Machine-learning estimates, not calculations

{"compound": "vanadium nitride (100)/tetragonal lead titanate (210) interface", "method": "ML-r²SCAN+rVV10", "remark": "this method failed a lab check: work of separation", "work of separation W_sep [J/m²]": 1.44}